Estimates, from a fitted model

# ML-estimated elastic constant C33 [GPa]; ML-estimated enthalpy of formation from the elements [eV/atom]; ML-estimated nanoindentation hardness [GPa]; ML-estimated polycrystalline Young's modulus [gigapascals]
Cs2FeCl5: 28.6 -1.74 0.94 17.6
Sc1.5AlRh0.5F9: 142 -3.69 5.5 112
F2: 11.0 -0.22 0.52 8.9
YNaTe3F16: 47.4 -2.67 1.92 33.1
NaPrMo2O8: 131 -2.52 3.82 79
Sr3CoO5: 172 -2.47 6.4 115
cobalt(III) bromide [#167]: 43.3 -0.59 1.38 29.8
VCO3: 165 -1.98 8.1 158
AgLaSe2: 79 -1.49 1.26 63
Rb3NaCr2O8 [P-3m1]: 58 -2.07 2.07 39.0
Mn3In: 162 -0.04 3.97 115
Zr0.98Ti0.02: 158 -0.07 1.47 98
SrSn2 [#164]: 50 -0.53 1.58 50
Eu3In2P3O15: 199 -2.91 8.4 150
Ti3Ge: 230 -0.48 9.0 165
YB2Pd2Rh: 293 -0.67 10.9 212
Li2BHN2: 93 -0.86 3.92 72
Mg0.05Ca0.95Ge3: 104 -0.34 4.16 90
Hg2GeS4: 68 -0.35 1.47 47.1
MnClF [#129]: 74 -2.28 1.24 55